# Output of a DFT surrogate for known or invented materials (not calculations)

| Crystal | Space group | Method | Electron polaron binding energy [meV] |
|---|---|---|---|
| CaSiTe3 | C2/m, No. 12 | ML-r2SCAN+rVV10 and r2SCAN | 21 |
| MgSc2HfO6 | R3, No. 146 | ML-r²SCAN | 396 |
| C3H9ClN2O2 | P21, No. 4 | ML-r²SCAN | 242 |
| Ag2CdSiS4 | Pmn21 | ML-r2SCAN+rVV10 and r2SCAN | 18 |
| strontium selenogallate | Cccm, No. 66 | ML-r²SCAN | 26 |
| potassium pentafluoroaluminate | P4/mmm, No. 123 | ML-r²SCAN | 230 |
| ZnZrNb2O8 | P2 | ML-r²SCAN | 309 |
| Rb2LiAuCl6 | I4/mmm | ML-r2SCAN+rVV10 and r2SCAN | 96 |
| In2SbP | R3m | ML-r2SCAN+rVV10 and r2SCAN | 2 |
| BaAgScTe3 | Cmcm, No. 63 | ML-r2SCAN+rVV10 and r2SCAN | 26 |
| ZrV(BO3)2 | R-3, No. 148 | ML-r²SCAN | 225 |
| HF | Fm-3m | ML-r²SCAN | 288 |